trigonal SnLi₄O₄ (0001) surface (P3), from the bulk band edges by ML-r²SCAN -> ionization energy 5.51 eV
monoclinic Nb₃LuO₉ (001) surface (P2₁/m), from the bulk band edges by ML-HSE06 -> ionization energy 8.24 eV
CaSrP2O7 (P-1), (01-1) surface, from the bulk band edges by ML-HSE06 -> ionization energy 8.34 eV
monoclinic AlAgSi₂O₆ (110) surface (C2/c), from the bulk band edges by ML-HSE06 -> ionization energy 8.11 eV
tetragonal SrTe₃ (100) surface (P4̄2₁m), from the bulk band edges by ML-r2SCAN+rVV10 -> ionization energy 5.58 eV
SrSbF5 (Pbcm), (010) surface, from the bulk band edges by ML-HSE06 -> ionization energy 7.92 eV
WSiP3 (R-3m), (10-14) surface, from the bulk band edges by ML-HSE06 -> ionization energy 5.44 eV
cubic Sn₆TeO₈ (100) surface (F4̄3m), from the bulk band edges by ML-HSE06 -> ionization energy 5.57 eV